| Formula | Space group | Theory | Result |
|---|---|---|---|
| IrSb (10-10) | P6₃/mmc, #194 | ML-RPBE | RPBE adsorption energy of OOH 3.9 eV |
| Ir₆In₅B₂ (10-10) | P-62m, #189 | ML-r2SCAN | Ead of H using r²SCAN -0.8 eV |
| TaFe₃ (11-23) | R3m, #160 | an ML model of the study of adsorption in HSE06 (starting from r²SCAN's structures) | hydrogen adsorption energy calculated with the HSE06 hybrid functional -0.9 eV |
| Sc₁₈Sb₂Te₉PSe₆ (0001) | R-3m, #166 | ML-RPBE | adsorption energy of atomic nitrogen at the GGA-RPBE level -1.2 eV |